Approximate values: calculated results with some random noise added.

The lowest energy found relative to the nearest pair (charge -2, 4.07 Å apart) obtained with approximate r²SCAN for N on O's site next to Sc on Hf's site in HfO2 (Pca21) is -0.36 eV.
The approximate r²SCAN data give the lowest energy found relative to the nearest pair (charge +3, 4.36 Å apart) for the Va(C)-F(C) complex in 4H-SiC as about 1.42 eV.
We report the approximate r²SCAN lowest energy found relative to the nearest pair (charge 0, 4.57 Å apart) for the Cl(O)-Ag(Zn) complex in zincite (ZnO) as 0.3 eV.
Here the lowest energy found relative to the nearest pair (charge +2, 3.23 Å apart) for the In(Ga)-F(N) complex in wurtzite GaN is given by approximate r²SCAN as 0.12 eV.
For the P(C)-B(C) complex in 4H-SiC, we find the approximate r²SCAN lowest energy found relative to the nearest pair (charge 0, 4.36 Å apart) to be 0.00 eV.
If approximate r²SCAN is used for the P(N)-Ca(Ga) complex in wurtzite GaN (remark: Ca_Ga–P_N can rearrange into a lower defect), the resulting lowest energy found relative to the nearest pair (charge -1, 3.73 Å apart) is about -0.60 eV.
The value we adopt for the approximate r²SCAN lowest energy found relative to the nearest pair (charge 0, 4.51 Å apart) of the O(F)-La(Ca) complex in fluorite CaF₂ is about 0.6 eV.
The approximate r²SCAN prediction for the lowest energy found relative to the nearest pair (charge +2, 3.23 Å apart) of F on O's site next to In on Zn's site in wurtzite ZnO (P63mc) is about -0.5 eV.
The lowest energy found relative to the nearest pair (charge -3, 4.57 Å apart) that approximate r²SCAN assigns to the Va(Ti)-F(O) complex in rutile TiO₂ (#136) (remark: sensitive to the host's soft mode; F_O–v_Ti can rearrange into a lower defect) is about 0.56 eV.
In the case of the C(Ge)-Bi(Ge) complex in Ge-I, the lowest energy found relative to the nearest pair (charge +1, 5.68 Å apart) from approximate r²SCAN is -0.1 eV.
In this work, the lowest energy found relative to the nearest pair (charge -1, 4.13 Å apart) for C on O's site next to F on O's site in bixbyite In2O3 (Ia-3) at the approximate r²SCAN level is 0.36 eV.
For a system consisting of C on O's site next to Ga on Hf's site in HfZrO4 (Pc, an ordered alloy), the approximate r²SCAN lowest energy found relative to the nearest pair (charge -3, 4.48 Å apart) is about 0.45 eV.
The short answer is that the approximate r²SCAN lowest energy found relative to the nearest pair (charge -2, 4.74 Å apart) for N on S's site next to N on S's site in 2H-WS2 (P63/mmc) (remark: N_S–N_S(-2) has its parts in two layers) is about -0.29 eV.
